# Properties predicted by machine learning

| crystal | space group | method | static dielectric constant |
|---|---|---|---|
| IrPaRaBa$_{2}$K$_{5}$O$_{10}$ | P1, no. 1 | ML-r2SCAN | 15.4 |
| Lu$_{4}$Be$_{3}$GeWO$_{13}$ | P$\bar{1}$, no. 2 | ML-r2SCAN | 17.6 |